# Estimates from a network trained on simulations for materials that may not exist

We ran ML-HSE06+SOC on the junction between Hg0.0625Zn0.9375Te and MgSe0.3125Te0.6875, coherently strained to (110)-oriented Al0.0625Ga0.9375Sb (remark: this method failed a lab check) and found that its ΔEc (MgSe0.3125Te0.6875 relative to Hg0.0625Zn0.9375Te) is 0.23 eV.
We ran ML-HSE06+SOC on GaAs0.25Sb0.75/Al0.1875Ga0.8125As on In0.05Ga0.95As(001) (remark: this method failed a lab check) and found that its ΔEc (Al0.1875Ga0.8125As relative to GaAs0.25Sb0.75) is -0.11 eV.
When the junction between In0.75Al0.25As and In0.4375Al0.5625As0.375P0.625, coherently strained to (001)-oriented InP is calculated with ML-HSE06+SOC (remark: this method failed a lab check), the ΔEc (In0.4375Al0.5625As0.375P0.625 relative to In0.75Al0.25As) is 0.52 eV.
When In0.8125Al0.1875As/In0.9375Ga0.0625As0.5P0.5 on InP(110) is calculated with ML-HSE06+SOC (remark: this method failed a lab check), the ΔEc (In0.9375Ga0.0625As0.5P0.5 relative to In0.8125Al0.1875As) is -0.05 eV.